tetragonal cadmium manganese telluride (CdMnTe2) (P-4m2), pair of Cd_Mn and Mn_Cd antisite defects, charge: 0
functional: ML-r²SCAN+rVV10
swap energy ΔE_swap for two nearby atoms: 0.07 eV

amorphous Ge37Zn36Se15Mg12 oxide
functional: ML-r²SCAN+rVV10
remark: a learned potential made the glass
E: 73 GPa

Se0.46As0.4Sb0.14 glass
functional: ML-r²SCAN+D3
remark: a learned potential made the glass
per-atom formation energy: -0.02 eV/atom

trigonal indium gallium iridium oxide (InGaIrO6) (P-31c)
functional: ML-DFT-r2SCAN
modulus of rigidity: 78 GPa

KTa0.5Nb0.5O3/Sr0.5Pb0.5SnO3 on GdScO3(001)
functional: an ML model of a dielectric-dependent hybrid+SOC
remark: this method failed a lab check
band offset VBM(KTa0.5Nb0.5O3) − VBM(Sr0.5Pb0.5SnO3): -0.58 eV

monoclinic tantalum scandium carbide (Ta5ScC3) (C2/m), (10-1) face
functional: ML-DFT-r2SCAN
surface formation energy: 2.70 J m-2

LuCl2(HPCl4)·H2Cl (P21/m)
functional: ML-DFT-HSE06
electronic dielectric constant: 2.75

amorphous YLaO3/GaN interface
functional: ML-r²SCAN with hybrid band edges
remark: a learned potential made the glass; this method failed a lab check
band offset CBM(YLaO3) − CBM(GaN): 1.59 eV

body-centered cubic molybdenum, Ir as a dilute alloying solute
functional: ML-DFT-r2SCAN
enthalpy of dissolution of the solute from its elemental form: 0.34 eV

orthorhombic Cu3B2O6 (Cmmm), neutral point defect V_Cu, Cu-rich
functional: ML-r²SCAN+U
E_form: 2.63 eV

Bi (0001) on top of MgSiN2 (100)
functional: ML-r²SCAN+rVV10 with HSE06 band edges
E_c − E_F at the interface: 3.26 eV

CaAu6Si2 (R-3m)
functional: ML-PBEsol+SOC
ρ(300 K): 26.7 μΩ cm